Source of all values: a machine-learned model estimating the named method's output, not calculations or measurements. Some random noise has been added.

Based on estimated HSE06, the pair binding energy (neutral charge states, negative if unbound) for a pair of adjacent defects in Ge comprising interstitial F and a single Te atom replacing Ge is estimated at 1.46 eV.
The predicted relaxed work of separation for the interface between Rh(111) and Ti-ended 312 MAX-type Ti3SiC2(0001) containing N impurities at 3.5e14 cm⁻² (remark: this method has passed no lab check, and failed one on pairs that react), using estimated r2SCAN+rVV10, is 4.6 J/m².
Checked the estimated r2SCAN dopant segregation energy (best interface site relative to the semiconductor interior, negative if the interface is preferred) for a single Al interstitial located at the Si(001)/TaRh3 boundary (remark: an idealized interface) and got -2.2 eV.
At the estimated HSE06 level, the defect-defect binding energy for a defect pair in Sc2O3 (Ia-3) with the Al_i defect next to an extra Hf atom between lattice sites (remark: all defects neutral) is -0.52 eV.
For interstitial Hf at the interface of SiGe3(001) with an overlayer of amorphous SiO2 (remark: an idealized interface; a learned potential made the glass), we find the estimated r2SCAN interface segregation energy (lowest-energy interface site minus semiconductor bulk site) to be -4.6 eV.
Our estimated r2SCAN estimate of the work of separation after relaxation for the Ta(110)/rhombohedral trifluoride-type AlF3(01-12) stack with Cl at 12.5 atoms per nm² between the layers (remark: not checked against measurements) is 0.07 J/m².
Entry for a layer of Os(0001) on a substrate of TaN(10-11) (ε-TaN structure) with 0.59 ML of S sandwiched between them (remark: not checked against measurements): estimated r2SCAN work of separation (relaxed separated slabs minus the joined interface, per unit area, with the impurity on its preferred side) = about 1.3 J/m².
What does estimated HSE06 give for the interstitial-to-cluster binding energy of the B4V cluster in germanium after capturing an interstitial Ru atom (remark: all defects neutral)? 3.8 eV.
Checked the estimated HSE06 defect-pair binding energy (all species neutral, positive for attraction) for the Cl_O substitutional defect as a nearest neighbour of B at an interstitial site in fluorite CeO2 and got -0.2 eV.
In estimated r2SCAN+rVV10, the relaxed work of adhesion associated with Cd(0001) on ZrO2(111) (baddeleyite structure) with B impurities at 4.7e14 cm⁻² between them (remark: this method failed a lab check: a work of adhesion's change between two substrates) is 0.1 J/m2.
In the estimated r2SCAN description of interstitial Ta at the interface that Si(001) forms with WNi4 (relaxed from COD 1523560) (remark: an idealized interface), the solute segregation energy (energy with the dopant at its preferred interface site less that with it in the semiconductor) is -2.95 eV.
If estimated HSE06 is used for the nearest-neighbour configuration of an extra Fe atom between lattice sites and a single Cr atom replacing Sr in tetragonal SrTiO3, the resulting binding energy (cost of moving the two defects far apart, all species neutral) is 3.1 eV.
